Properties predicted by machine learning for known or invented materials (not calculations).

Task: estimate the ML-r2SCAN+rVV10 result for Ag1 In3 Li2 Mg3 Se9 (P1, #1).
Answer: Debye temperature of the mean phonon frequency 324 K

Q: What does ML-r2SCAN give for Au1 Ge1 K1 (P213, #198)?
A: The Debye temperature of the mean phonon frequency is 215 K.

Q: What does ML-r2SCAN give for nickel metasilicate (C2/c, #15)?
A: The Debye temperature of the mean phonon frequency is 908 K.

Task: estimate the ML-r2SCAN result for Na2BiInSe4 (P2/c).
Answer: Debye temperature of the mean phonon frequency 221 K

Q: What does ML-r2SCAN give for Ca1 Ge2 Hf1 O7 (C2, #5)?
A: The Debye temperature of the mean phonon frequency is 736 K.

Task: estimate the ML-r2SCAN result for Li1 Nb1 O8 P2 (C2/c, #15).
Answer: Debye temperature of the mean phonon frequency 954 K

Task: estimate the ML-r2SCAN result for Sc4S4Se3 (Amm2).
Answer: Debye temperature of the mean phonon frequency 386 K

Task: estimate the ML-r2SCAN result for Ba1 Hf3 O8 Zn1 (P-1, #2).
Answer: Debye temperature of the mean phonon frequency 623 K